* MgF2(100) [P42/mnm]/BAs(110) [F-43m] junction: ML-r2SCAN+rVV10 (remark: this method failed a lab check) work of separation 0.6 J/m²
* YZn(100) [Pm-3m]/TiSi(210) [Pnma] junction: ML-r2SCAN+rVV10 (remark: this method failed a lab check) work of separation 2.6 J/m²
* Fm-3m ZrO2(111) on C2/c Y2SiO5(10-1): ML-r2SCAN+rVV10 (remark: this method failed a lab check) work of separation 1.5 J/m²
* Ti3InN(100) [Pm-3m]/InGaN2(100) [Pmc21] [wurtzite (11-20)] junction: ML-r2SCAN+rVV10 (remark: this method failed a lab check) work of separation 3.7 J/m²
* I-42d ZnSiAs2(100) on P213 CoSi(110): ML-r2SCAN+rVV10 (remark: this method failed a lab check) work of separation 1.7 J/m²
* Pnma Nb2C(100) on P4/mbm V3B2(110), fit 4: ML-r2SCAN+rVV10 (remark: this method failed a lab check) work of separation 5.0 J/m²
* Co(0001) [P63/mmc]/FeCoO2(10-14) [R-3m] junction, coincidence cell 2: ML-r2SCAN+rVV10 (remark: this method failed a lab check) work of separation 2.4 J/m²
* Co2Si(001) [Pnma]/SrCuAs(10-10) [P63/mmc] junction: ML-r2SCAN+rVV10 (remark: this method failed a lab check) work of separation 1.9 J/m²
* Cs2PtCl6(111) [Fm-3m]/BaTiF6(11-20) [R-3m] junction: ML-r2SCAN+rVV10 (remark: this method failed a lab check) work of separation 0.3 J/m²
* P-3m1 Pd3P2S8(0001) on Amm2 La4O4Se3(100): ML-r2SCAN+rVV10 (remark: this method failed a lab check) work of separation 0.3 J/m²
* GeSb2Te4(0001) [R-3m]/Ir4Si5(001) [P21/m] junction, coincidence cell 2: ML-r2SCAN+rVV10 (remark: this method failed a lab check) work of separation 1.1 J/m²
* InS(101) [Pnnm]/TaC(100) [Fm-3m] junction: ML-r2SCAN+rVV10 (remark: this method failed a lab check) work of separation 1.0 J/m²
* ScSe(100) [Fm-3m]/AlP(110) [F-43m] junction: ML-r2SCAN+rVV10 (remark: this method failed a lab check) work of separation 1.0 J/m²
* R-3m NaHF2(01-12) on Fd-3m La2Zr2O7(110): ML-r2SCAN+rVV10 (remark: this method failed a lab check) work of separation 0.6 J/m²
* Hf3Si2(110) [P4/mbm]/Cu(100) [Fm-3m] junction, coincidence cell 4: ML-r2SCAN+rVV10 (remark: this method failed a lab check) work of separation 3.9 J/m²
* Mg(10-11) [P63/mmc]/Ba3In2O6(001) [I4/mmm] junction: ML-r2SCAN+rVV10 (remark: this method failed a lab check) work of separation 1.3 J/m²
* ScSe(100) [Fm-3m]/CoSi(100) [P213] junction: ML-r2SCAN+rVV10 (remark: this method failed a lab check) work of separation 1.9 J/m²
* ZnS(110) [F-43m]/W(110) [Im-3m] junction: ML-r2SCAN+rVV10 (remark: this method failed a lab check) work of separation 2.3 J/m²
* AgLaOS(102) [P4/nmm]/Ta2C(0001) [P-3m1] junction, coincidence cell 3: ML-r2SCAN+rVV10 (remark: this method failed a lab check) work of separation 2.7 J/m²
* BiFeO3(11-20) [R3c]/AlF3(0001) [R-3c] junction: ML-r2SCAN+rVV10 (remark: this method failed a lab check) work of separation 2.1 J/m²
* InSb(110) [F-43m]/BaTiO3(100) [P4mm] junction: ML-r2SCAN+rVV10 (remark: this method failed a lab check) work of separation 0.4 J/m²
* Ba2MgWO6(100) [Fm-3m]/K2S(111) [Fm-3m] junction: ML-r2SCAN+rVV10 (remark: this method failed a lab check) work of separation 1.0 J/m²
* Ba3SiO5(112) [I4/mcm]/V2AlC(0001) [P63/mmc] junction, coincidence cell 2: ML-r2SCAN+rVV10 (remark: this method failed a lab check) work of separation 0.8 J/m²
* K2O(110) [Fm-3m]/GaAs(110) [F-43m] junction: ML-r2SCAN+rVV10 (remark: this method failed a lab check) work of separation 1.2 J/m²
* Ir(100) [Fm-3m]/CdP2(100) [Pna21] junction: ML-r2SCAN+rVV10 (remark: this method failed a lab check) work of separation 2.9 J/m²
* LaOBr(001) [P4/nmm]/Cu2ZnGeTe4(001) [I-4] junction: ML-r2SCAN+rVV10 (remark: this method failed a lab check) work of separation 0.3 J/m²
* AlN(10-10) [P63mc]/Rh2S3(100) [Pbcn] junction: ML-r2SCAN+rVV10 (remark: this method failed a lab check) work of separation 1.6 J/m²
* Pm-3m LaAlO3(110) on C2/c BiVO4(110): ML-r2SCAN+rVV10 (remark: this method failed a lab check) work of separation 1.1 J/m²
* I4/mmm WSi2(001) on P213 PtAl(100): ML-r2SCAN+rVV10 (remark: this method failed a lab check) work of separation 3.0 J/m²
* P-3m1 BaMg2Sb2(0001) on F-43m BeS(111)A, fit 4: ML-r2SCAN+rVV10 (remark: this method failed a lab check) work of separation 0.9 J/m²
* ZnTe(110) [F-43m]/RbTbS2(10-14) [R-3m] junction: ML-r2SCAN+rVV10 (remark: this method failed a lab check) work of separation 0.4 J/m²
* ScPt(110) [Pm-3m]/ScPt3(100) [Pm-3m] junction, coincidence cell 2: ML-r2SCAN+rVV10 (remark: this method failed a lab check) work of separation 4.0 J/m²